Machine-learning estimates, not calculations

β-Ga2O3, one Re atom in place of a host Ga atom in the first coordination shell of a single C atom replacing Ga
functional: surrogate HSE06
remark: shallow levels aren't counted
ε(+2/+1) above the valence band maximum: 3.21 eV

monoclinic HfO2, Nb on the Hf site paired with a F atom at an interstitial site
functional: ML-predicted HSE06
reaction energy gain for Nb_Hf(+1) + F_i(-1) → Nb_Hf–F_i(0): 0.35 eV

α-Al2O3, complex of Li in place of one Al atom and a H atom at an interstitial site
functional: estimated HSE06
remark: shallow levels aren't counted
+1/0 level relative to the VBM: 0.92 eV

ZnS, As_i(0), zinc-blende
functional: ML-predicted HSE06
migration barrier: 0.71 eV

crystalline InGaZnO4, with Ga and Zn ordered in rows, Nb replacing an In atom beside substitutional Mg on the Zn sublattice
functional: estimated HSE06
neutral binding energy: 0.06 eV

HfZrO4 (Pc), Be-on-Hf substitution and La on the Zr sublattice side by side, an ordered alloy
functional: ML-estimated HSE06
binding energy for Be_Hf(+1) + La_Zr(0) → Be_Hf–La_Zr(+1): 1.68 eV

cubic Y2O3 (Ia-3), interstitial beryllium beside a vacant yttrium site
functional: ML-estimated HSE06
fixed-charge binding energy (q = +2): 1.53 eV

quartz-type GeO2, C at a site normally held by O paired with La on the Ge sublattice at nearest-neighbour distance
functional: surrogate HSE06
charge-conserving binding energy for C_O(0) + La_Ge(-1) → C_O–La_Ge(-1): 0.07 eV

SiC (P63mc), I_C bound to a nearest-neighbour C vacancy, q = +1, 4H
functional: ML-r2SCAN
migration barrier: 5.06 eV

rutile TiO2, Ca_Ti–V_Ti complex [-6]
functional: ML-predicted HSE06
diffusion barrier: 1.88 eV

zinc-blende ZnTe, first-neighbour pair formed by the Zn vacancy and the Si_Zn substitutional defect
functional: surrogate HSE06
remark: shallow levels aren't counted
thermodynamic 0/-2 level above the valence band: 1.8 eV

m-ZrO2, single Cl interstitial next to the Ni_i defect
functional: surrogate HSE06
binding energy of the -1 complex: 0.53 eV